La12Ni2MoPdPt5 in R3m; ML-DFT-r2SCAN; highest plasma frequency: 2.0 eV
CuAuF5 in P-1; ML-DFT-r2SCAN; mean longitudinal polar phonon: 41 meV
Sc13Ti3Ga15GeAu2 in P4mm; ML-DFT-r2SCAN; absorption of a small sphere in water (700 to 1350 nm): 4.6 μm²/μm³
Nb2TeSBr2 in Imm2; ML-DFT-r2SCAN; distance to the next valence band: 0.22 eV